ML-HSEsol gives BaInBS4 [I222] a predicted Eg^dir of 3.73 eV.

ML-DFT-r2SCAN predicts that Zr₃Fe₂Sn₁₀Mo₅O₅ [#8] has a N(EF) of 0.293 per eV per atom.

ML-DFT-r2SCAN gives NaBi₂US₆ [#146] an ωLO,max at Γ of 327 cm^-1.

ML-DFT-r2SCAN predicts that CuB₂Te₄ [#121] has a C44 of 27.0 GPa.